C₁₀H₆Cl₆CaN₂ (P4̄b2) by ML-r2SCAN+rVV10 shifted to the HSE06 gap -> index of refraction at 589 nm 1.79
Ba₂MgAg₃Ge₄ (P4̄m2) by ML-r2SCAN meta-GGA (remark: probably metallic, and in good metals electrons carry most of the heat) -> κL,min 0.549 W m⁻¹ K⁻¹
TlCuGe₂F₁₁ (P2₁/c) by ML-r2SCAN meta-GGA -> predicted slope of the minimum direct gap vs. ln(V/V0) 0.98 eV
Na5Ca10Ac3La2Te20 (P2/m) by ML-r2SCAN+rVV10 shifted to the HSE06 gap -> absorption threshold for vertical transitions at α = 1 μm⁻¹ 2.69 eV
WTa2S6 (P-31m) by ML-r2SCAN meta-GGA -> cohesive energy of the solid 5.68 eV/atom
Ni₃Zn₂As (R3̄m) by ML-r2SCAN meta-GGA -> reflectivity for light of wavelength 550 nm 54.7 %
Y₂HgS₄ (Fd3̄m), T = 300 K by ML-r2SCAN+rVV10 -> percentage of the inverse lifetime of heat-carrying phonons due to four-phonon collisions 15.6
La₃InS₂ (I4/mmm) by ML-r2SCAN+rVV10 -> imaginary part of the interband dielectric function at 1 eV 22.8
Sr₃Se₂S (P3̄m1) by ML-r2SCAN+rVV10 -> mean phonon frequency 134 cm-1
Sn(OH)Br (R-3) by ML-r2SCAN meta-GGA -> r²SCAN energy gap without spin-orbit interaction 2.81 eV
Cr₄Fe₉Ir₂O₂₁ (C2) by ML-r2SCAN+U -> C11 294 GPa
UMnIn2Pb2Br12 (C2/m), at 300 K by ML-r2SCAN+U+rVV10 -> percentage of the inverse lifetime of heat-carrying phonons due to four-phonon collisions 18.2